Estimates, from a fitted model

For each compound: ML-estimated mean atomic volume [Å³]; ML-estimated melting point [K]; ML-estimated formation enthalpy [eV/atom]; ML-estimated room-temperature thermal conductivity [W m⁻¹ K⁻¹]; ML-estimated highest phonon frequency [THz]
Cl4 In1 K1: 30.0, 649, -1.67, 1.1, 9.3
TlBa2S6: 27.4, 1141, -1.22, 1.0, 13
Cu1 N2 V1: 10.77, 1594, -0.45, 12, 23
Ag6 Br1 P1 Se5: 23.2, 893, -0.22, 0.22, 11
Cl7 Cu3 H8 K1 O4: 14.72, 540, -1.06, 1.6, 73
Dy1 Pt4 V2: 16.05, 1877, -0.72, 7.8, 7.9
N2 S5 Zr4: 17.90, 1902, -1.87, 3.6, 16
Er3 I3 Na1 S16: 27.3, 894, -0.86, 1.1, 15